Machine-learning estimates (not first-principles results)

ML-r2SCAN+U run on Fr2Cs2TiPbF12 in Pm, No. 6 finished: stiffness matrix element C44 = 10.3 GPa